Surrogate-model predictions

Formula; Symmetry; Case; Method; Remark; Result
hafnon (HfSiO4); -; single Ni interstitial adjacent to Ta at a site normally held by Hf; ML-HSE06; -; binding energy (positive if they attract) (Fermi level at the conduction band's bottom) -0.25 eV
anatase TiO2; -; complex of Be replacing a Ti atom and a Na_Ti substitution; estimated HSE06; -; binding energy (attraction positive) for Be_Ti(-2) + Na_Ti(-3) → Be_Ti–Na_Ti(-5) -0.28 eV
β-Si3N4; -; Sn substituting for Si paired with a Sr atom occupying a Si site; ML-HSE06; -; binding energy (positive if they attract) (Sn_Si(0) + Sr_Si(+1) → Sn_Si–Sr_Si(+1)) 0.26 eV
SiC; F-43m; Mg in interstitial configuration with charge +2, 3C; ML-HSE06; -; migration barrier 2.55 eV
sapphire (Al2O3); -; Y_Al substitutional defect paired with substitutional Li on the Al site at nearest-neighbour distance; surrogate HSE06; -; binding energy (positive if they attract) (Li_Al(0) + Y_Al(0) → Li_Al–Y_Al(0)) 0.74 eV
β-Ga2O3; C2/m; S on O's site next to interstitial Cu; estimated HSE06; shallow levels aren't counted; +6/+4 charge-state transition energy above the VBM 0.72 eV
wurtzite GaN; -; Fe_Ga-Ga_i pair; surrogate HSE06; -; binding energy (positive if they attract) (between neutral defects) 2.39 eV
diamond-cubic Ge; -; Te_Ge substitutional defect immediately neighbouring F at an interstitial site; surrogate HSE06; -; binding energy (positive if they attract) (Te_Ge(+2) + F_i(-1) → Te_Ge–F_i(+1)) 0.79 eV
zinc-blende GaP; -; -2 state of Se_P bound to a nearest-neighbour P vacancy; ML-estimated r2SCAN; -; long-range migration barrier 3.08 eV
α-quartz GeO2; -; C_O-Li_i complex; surrogate HSE06; shallow levels aren't counted; +2/+1 charge-state transition energy above the VBM 1.68 eV
2H-MoS2; P63/mmc; interstitial Ni paired with an O_i interstitial; ML-estimated HSE06; -; energy released by the reaction Ni_i(+1) + O_i(0) → Ni_i–O_i(+1) 0.12 eV
α-quartz SiO2; -; Ga on interstitial sites in the 0 charge state; ML-estimated r2SCAN; -; activation energy for migration 0.53 eV